Surrogate-model predictions

HZO (HfZrO4) (space group Pc), W(Zr)–Y(Zr) complex, alloy with ordered site occupancy; surrogate DFT-HSE06; binding energy (positive if they attract) (between neutral defects) 3.18 eV
rutile germania (space group P42/mnm), Fe(Ge)–Y(Ge) complex; ML-predicted DFT-HSE06; binding energy (positive if they attract) (Fe_Ge(+1) + Y_Ge(0) → Fe_Ge–Y_Ge(+1)) 0.94 eV
zinc-blende aluminum arsenide, Re(Al)–Cr(i) complex; surrogate DFT-HSE06; binding energy (positive if they attract) (Re_Al(0) + Cr_i(0) → Re_Al–Cr_i(0)) 0.85 eV
C-type yttria, C(O)–Na(i) complex; ML-DFT-HSE06; binding energy (positive if they attract) (C_O(0) + Na_i(+1) → C_O–Na_i(+1)) 0.36 eV